Properties predicted by machine learning for real and hypothetical materials (not calculations):

formula & symmetry & theory & result \\
\hline
K$_{3}$OI & P6$_{3}$/mmc, #194 & ML-HSE & electronic permittivity 2.82 \\
FeSe$_{2}$O$_{6}$ & P-1, #2 & ML-r2SCAN+U and HSE06 & electronic permittivity 3.86 \\
GaZrF5 & P21/c & ML-r²SCAN & electronic permittivity by r2SCAN 2.96 \\
Ba$_{3}$PtS$_{2}$ (barium platinum sulfide) & I4/mmm, #139 & ML-r²SCAN & electronic permittivity 5.86 \\
NiCoCrO4 & P41 & ML-HSE06, on the structure from r2SCAN+U & electronic permittivity 5.20 \\
CuIn$_{7}$TeO$_{7}$ & No. 12 & ML-r²SCAN & electronic permittivity 7.17 \\
ZnAg$_{2}$GeS$_{4}$ & No. 82 & ML-r²SCAN & electronic permittivity by r2SCAN 6.45 \\
Na$_{5}$Ag$_{3}$Br$_{7}$Cl & Pnma, #62 & ML-r2SCAN and r2SCAN+rVV10 & electronic permittivity 3.28 \\
Ag$_{2}$BeSnS$_{4}$ (silver beryllium tin sulfide) & I-4, #82 & ML-r2SCAN and r2SCAN+rVV10 & electronic permittivity 6.64 \\
BaAgYSe$_{3}$ (barium silver yttrium selenide) & Cmcm, #63 & ML-r²SCAN & electronic permittivity by r2SCAN 6.58 \\
Ca2Bi2AsPO10 & P21/c & ML-HSE & electronic permittivity 3.61 \\
YZr$_{2}$Ta$_{3}$Pb$_{2}$O$_{17}$ & Cc, #9 & ML-r²SCAN & electronic permittivity by r2SCAN 5.23 \\
Ac$_{2}$O$_{3}$ (actinium oxide) & P-3m1, #164 & ML-r²SCAN & electronic permittivity 4.23 \\
NaLi$_{5}$O$_{3}$ (sodium lithium oxide) & P4/nmm, #129 & ML-r²SCAN & electronic permittivity by r2SCAN 2.72 \\
Li$_{3}$PSe$_{4}$ & Pmn2$_{1}$, #31 & ML-r²SCAN & electronic permittivity by r2SCAN 4.51 \\
VCr2As3Ru4O16 & P3m1 & ML-PBEsol+U, on the structure from r2SCAN+U & electronic permittivity 9.5 \\
SrHgSe2 & P3m1 & ML-HSE & electronic permittivity 6.66 \\
Cs$_{3}$Na$_{3}$TiSi$_{2}$F$_{18}$ & P2$_{1}$/c, #14 & ML-r²SCAN & electronic permittivity 2.02 \\
MgTa$_{4}$Al$_{2}$O$_{14}$ (magnesium tantalum aluminum oxide) & P3, #143 & ML-r²SCAN & electronic permittivity 4.41 \\
Ba$_{8}$Bi$_{5}$At & I-4, #82 & ML-HSE & electronic permittivity 9.4 \\
KTl2Ni2F7 & P63mc & ML-HSE & electronic permittivity 2.91 \\
PbAs$_{2}$O$_{6}$ & P-31m, #162 & ML-r²SCAN & electronic permittivity 4.11 \\
BiF3 & R-3c & ML-HSE & electronic permittivity 2.83 \\
ScTaS6 & P-1 & ML-r2SCAN and r2SCAN+rVV10 & electronic permittivity 7.78 \\
GdLaO$_{4}$ (gadolinium lanthanum oxide) & I4$_{1}$22, #98 & ML-HSE & electronic permittivity 3.88 \\
K$_{3}$TaO$_{4}$ (potassium tantalum oxide) & Pmn2$_{1}$, #31 & ML-HSE & electronic permittivity 2.39 \\
Ca$_{3}$As$_{8}$S$_{11}$ & P-1, #2 & ML-r²SCAN & electronic permittivity by r2SCAN 6.42 \\
ZnAl$_{2}$As$_{2}$Te & Cc, #9 & ML-HSE & electronic permittivity 8.1 \\
MnSb$_{3}$(PO$_{4}$)$_{6}$ & P1, #1 & ML-r2SCAN+U and HSE06 & electronic permittivity 2.78 \\
TeO$_{3}$ & P-42$_{1}$m, #113 & ML-HSE & electronic permittivity 3.98 \\
Gd3BiO4Br4 & Amm2 & ML-r2SCAN and r2SCAN+rVV10 & electronic permittivity 4.53 \\
BaSrHfZrS6 & P21 & ML-HSE & electronic permittivity 6.99 \\